Estimated by a model fitted to DFT

ML-r2SCAN+rVV10 run on V3Si(100) deposited on TaON(11-1) (remark: this method failed a lab check: work of separation) finished: work of interfacial separation = 2.62 J m-2
ML-r2SCAN+rVV10 run on Ba2TiO4(10-1) deposited on Ta3N5(001) finished: work of interfacial separation = 1.68 J m-2
ML-r2SCAN+rVV10 run on TiIr3(100) deposited on RuS2(100) (remark: this method failed a lab check: work of separation) finished: work of interfacial separation = 3.49 J m-2
ML-r2SCAN+rVV10 run on NiSi2(111) deposited on Rb2Se3(110) (remark: this method failed a lab check: work of separation) finished: work of interfacial separation = 0.6 J m-2
ML-r2SCAN+rVV10 run on VFeSb(110) deposited on CuBr(110) finished: work of interfacial separation = 1.44 J m-2
ML-r2SCAN+rVV10 run on Nb5Te4(100) deposited on YB12(110) finished: work of interfacial separation = 1.08 J m-2
ML-r2SCAN+rVV10 run on R-3 YI3(0001) on R-3m Sb2Te3(0001) finished: work of interfacial separation = 0.23 J m-2
ML-r2SCAN+rVV10 run on Ru7B3(0001) deposited on Tl(0001) finished: work of interfacial separation = 2.68 J m-2
ML-r2SCAN+rVV10 run on Cr5B3(112) deposited on SrZn2P2(10-11) (remark: this method failed a lab check: work of separation) finished: work of interfacial separation = 2.22 J m-2
ML-r2SCAN+rVV10 run on Pnma ZrPtGe(101) on Pm-3m Ti3AlN(100) finished: work of interfacial separation = 3.26 J m-2
ML-r2SCAN+rVV10 run on P-3m1 NiTe2(0001) on Pm-3m CuAu3(111) finished: work of interfacial separation = 1.18 J m-2
ML-r2SCAN+rVV10 run on Fm-3m CeO2(110) on P42/mnm SnO2(110) finished: work of interfacial separation = 1.31 J m-2